Neural-network predictions for real and hypothetical materials (not first-principles results).

| Compound | Symmetry | Case | Functional | Result |
|---|---|---|---|---|
| MgLa2Sb2 | I4/mmm, no. 139 | (101) surface | an ML model of the study of adsorption in HSE06 (starting from r2SCAN's structures) | adsorption energy E_ads of CO calculated with the HSE06 hybrid functional -1.56 eV |
| strontium tungstate (001) on AgYTe2(001) | - | - | ML-r2SCAN+rVV10 with HSE06 band edges | valence-band offset (SrWO4 minus AgYTe2) -4.09 eV |